We used a machine-learned model to estimate what the named method would give for every value below; these are not calculations or measurements. Some random noise has been added.

Our ML-estimated HSE estimate of the pair binding energy for neutral pair from neutral constituents (> 0 is attractive) for C replacing Te paired with interstitial Li (C$_{\mathrm{Te}}$–Li$_{\mathrm{i}}$) in cubic ZnTe is about 2.34 eV.
ML-estimated r²SCAN predicts the dopant segregation energy (positive if the dopant prefers the semiconductor interior to every interface site) for one O atom in an interstitial position at the plane of contact between a-AlO1.29N0.14 and Si(100) (remark: an idealized interface; a learned potential made the glass) to be -1.58 eV.
ML-estimated HSE | zirconium at an interstitial site next to substitutional palladium on the germanium site in zinc-blende Si$_{0.5}$Ge$_{0.5}$ (an ordered alloy) | pair binding energy (isolated defects minus complex) for neutral defects | 1.87 eV
Within ML-estimated r²SCAN, the work of separation after relaxation for B-terminated NbB2(0001) coated with CuAu(101), with Cl at 0.62 monolayer coverage at the boundary (remark: not checked against measurements) comes to 0.5 J m-2.
This section concerns an interstitial Nb atom added to the Bi2V cluster in diamond cubic Si (Fd-3m), whose attachment energy (one extra neutral interstitial joining a neutral cluster, positive if bound) in ML-estimated HSE is 2.1 eV.
Result for a C–Pd defect pair (CO–PdSr) in antiferrodistortive SrTiO$_{3}$, ML-estimated HSE level, binding energy (positive if they attract) (between neutral defects): 3.0 eV.
Entry for interstitial Nb bound to the Sn3V cluster in diamond cubic Si (Fd-3m): ML-estimated HSE trapping energy (energy released when the neutral cluster binds one more neutral interstitial) = about 2.0 eV.
In the case of the Be-on-Si substitution at the SiGe(100) face beneath a layer of a-Hf0.9Si0.1O1.45N0.36 (remark: an idealized interface; a learned potential made the glass), the dopant segregation energy from ML-estimated r²SCAN is -1.23 eV.
We report the ML-estimated r²SCAN bulk-to-interface transfer energy (dopant energy at the best interface site minus that in the semiconductor) for an interstitial Pd atom at the Si(111) face beneath a layer of Mo (remark: an idealized interface) as -1.80 eV.
In this work, the relaxed work of adhesion for the interface between Ni(111) and Ta-terminated ε-TaN-structured TaN(0001) containing O at 12.9 atoms per nm² (remark: not checked against measurements) at the ML-estimated r²SCAN level is 0.7 J m-2.
The value we adopt for the ML-estimated HSE binding energy (positive if they attract) (between neutral defects) of a defect pair of titanium substituting for boron and a palladium interstitial in h-BN is 2.00 eV.
According to ML-estimated r²SCAN, the relaxed separation work for the Ir(111)/RuB2(110) interface after the addition of 10.6 atoms/nm² of F (remark: not checked against measurements) equals 0.2 J m-2.
The ML-estimated r²SCAN data give the energy of segregation (dopant at the optimal interface site minus dopant in the semiconductor) for a single Zn interstitial at the interface of Si(110) with an overlayer of TiCu2Al (remark: an idealized interface) as about -2.32 eV.
